A machine-learned model estimated all of the following values to approximate the stated functional; they are not calculations or measurements. Some random noise has been added.

The ML-HSE06 neutral-pair binding energy (positive when the pair is more stable than its separate neutral parts) for Se substituting for O and a single Nb atom replacing Ti in adjacent positions in the anatase TiO2 lattice is -0.3 eV.
Next is the Zn-on-Si substitution at the interface of Si(111) with an overlayer of Cr (remark: an idealized interface), where ML-r2SCAN puts the bulk-to-interface transfer energy (dopant energy at the best interface site minus that in the semiconductor) at -1.44 eV.
Within the ML-HSE06 approximation, the binding energy (separated minus paired, all defects neutral) for one Ni atom in an interstitial position paired with W at an interstitial site at nearest-neighbour distance in tetragonal SrTiO3 takes the value 1.0 eV.
Turning to an interface between La and Si(110) containing Te substituting for Si (remark: an idealized interface), the ML-r2SCAN dopant segregation energy amounts to about -3.5 eV.
According to ML-r2SCAN, the segregation energy (dopant energy at the best interface site minus that inside the semiconductor) for an interstitial Cr atom at the junction of amorphous Tb2O3 and Si(001) (remark: an idealized interface; a learned potential made the glass) equals about -2.21 eV.
For the TiN(001)/α-MoB-type WB(112) interface after the addition of an amount of F equivalent to 0.44 ML (remark: not checked against measurements), we find the ML-r2SCAN relaxed work of separation to be about 0.2 J/m2.
The short answer is that the ML-HSE06 neutral complex binding energy for the O-on-Ge substitution as a nearest neighbour of Be on the Si sublattice in SiGe, ordered as zinc blende (the real alloy is random) is 1.6 eV.
